# Machine-learning estimates for materials that may not exist

When Rb2HgSe2 (space group I4/mmm) is calculated with ML-r2SCAN+rVV10, the effective mass (holes) is 1.98 m_0.

When the (0001) surface of InB2As2PF18 (space group P-31m) is calculated with ML-r2SCAN+rVV10, the ionization potential (IP) is 8.72 eV.